Estimates from a network trained on simulations for known or invented materials (not calculations):

| Compound | Method | Remark | Formation energy per atom [eV/atom] |
|---|---|---|---|
| In22Sb78 glass | ML-r²SCAN+rVV10 | a learned potential made the glass | 0.02 |
| 75Nb2O5-25Bi2O3 glass (mol%) | ML-r²SCAN+rVV10 | a learned potential made the glass | -2.57 |
| Si26Sb24Ge4Te46 glass | ML-r²SCAN+rVV10 | a learned potential made the glass | 0.06 |
| 85SiO2-8GeO2-7MgO glass (mol%) | ML-r²SCAN+rVV10 | a learned potential made the glass | -2.86 |
| amorphous Si85N9O6 at 2.475 g/cm³ | ML-r²SCAN+rVV10 | a learned potential made the glass | -0.15 |
| 96GeO2-2BaO-2ZrO2 glass (mol%) | ML-r²SCAN+rVV10 | a learned potential made the glass | -1.77 |
| Ge25Sb23Sn12Te40 glass | ML-r²SCAN+rVV10 | a learned potential made the glass | 0.03 |
| Si78Ti22 glass (2.377 g/cm3) | ML-r²SCAN+rVV10 | a learned potential made the glass | 0.06 |